ML-r2SCAN+rVV10 predicts that La5NSb4 (#194) has a predicted bandgap energy of 0.00 eV.
ML-r2SCAN predicts that Co32NbW3 (#131) has a predicted bandgap energy of 0.00 eV.
ML-r2SCAN+rVV10 predicts that C2TeY2 (#28) has a predicted bandgap energy of 0.00 eV.
ML-r2SCAN gives Ba2Pa3V6Si2Rh13 (C2/c) a predicted bandgap energy of 0.00 eV.
ML-r2SCAN predicts that BaPbZr2O6 (Pmc21) has a predicted bandgap energy of 3.74 eV.
ML-r2SCAN gives GeLa2Pd5 (#107) a predicted bandgap energy of 0.00 eV.
ML-r2SCAN predicts that AlBeNb2 (#123) has a predicted bandgap energy of 0.00 eV.
ML-r2SCAN predicts that CSi2Ta2W2 (#12) has a predicted bandgap energy of 0.00 eV.
ML-PBEsol gives Fe4Ge2Sc (#58) a predicted bandgap energy of 0.00 eV.
ML-r2SCAN predicts that Ge7SiO16 (P2) has a predicted bandgap energy of 4.14 eV.
ML-r2SCAN+rVV10 predicts that Ca5O11Si3 (#2) has a predicted bandgap energy of 5.15 eV.
ML-r2SCAN predicts that B4Ca6La12RuSi (#71) has a predicted bandgap energy of 0.00 eV.
ML-r2SCAN+rVV10 predicts that BeCu2HgS5 (#3) has a predicted bandgap energy of 0.00 eV.
ML-r2SCAN gives CaCuMo2O8 (#2) a predicted bandgap energy of 1.33 eV.
ML-r2SCAN predicts that CInNbV (#164) has a predicted bandgap energy of 0.00 eV.
ML-r2SCAN+rVV10 gives AlScSe5Sr2 (#36) a predicted bandgap energy of 1.94 eV.